crystal, functional, mass density (ρ) [g/cm³]
a-GeSiTe (atomic ratio Ge:Si:Te = 9:11:80), an ML model of a learned potential, 5.1
a-GeAsSe (atomic ratio Ge:As:Se = 24:19:57), an ML model of a learned potential, 4.2
a-Si17Al9.6Mg7.4Ta3O63.1, an ML model of a learned potential, 3.0
a-Si22.7Sc8.9Ta2.7O65.6, an ML model of a learned potential, 2.9
"a-Si–Y–Ta–O–N (17 at.% Si, 16.3 at.% Y, 4.5 at.% Ta, 46.6 at.% O and 15.5 at.% N)", an ML model of a learned potential, 4.6
amorphous Si58Al28Lu14 oxynitride with 23% N, an ML model of a learned potential, 3.3
amorphous Pt89Ta11 oxide, an ML model of a learned potential, 4.8
a-AsSeS (atomic ratio As:Se:S = 34:35:31), an ML model of a learned potential, 3.6
amorphous As66Ta19Y15 oxide, an ML model of a learned potential, 4.6
glassy Si-Ti-O (cation ratio Si:Ti = 98:2), an ML model of a learned potential, 2.2
a-Si18.8Mg14.9Al5.5O60.8, an ML model of a learned potential, 2.6
amorphous As oxynitride with 23% N, an ML model of a learned potential, 3.9
a-La19.8Ga15.3Mg6.2O58.8, an ML model of a learned potential, 5.2
amorphous Si45Al39Ti10Sc6 oxide, an ML model of a learned potential, 2.6
amorphous S54Se46, an ML model of a learned potential, 3.0
"a-Si–Al–Y–O–N (17.1 at.% Si, 12.6 at.% Al, 7.4 at.% Y, 59.7 at.% O and 3.1 at.% N)", an ML model of a learned potential, 3.1
a-AsTeSe (atomic ratio As:Te:Se = 9:64:27), an ML model of a learned potential, 5.4
a-Si22Sc11.9Mg2.2O64, an ML model of a learned potential, 2.7
amorphous Ta56La29As15 oxide, an ML model of a learned potential, 6.1
a-GaAsTeSe (atomic ratio Ga:As:Te:Se = 20:44:7:29), an ML model of a learned potential, 4.7
amorphous Ga14Se46Te40, an ML model of a learned potential, 5.0
"a-Si–Ta–Zr–O–N (27.2 at.% Si, 7.3 at.% Ta, 1.8 at.% Zr, 38.9 at.% O and 24.9 at.% N)", an ML model of a learned potential, 3.9
"a-Si–Sc–Y–O–N (22.2 at.% Si, 9.3 at.% Sc, 5.6 at.% Y, 55.4 at.% O and 7.6 at.% N)", an ML model of a learned potential, 3.2
a-SiAsS (atomic ratio Si:As:S = 4:26:70), an ML model of a learned potential, 2.6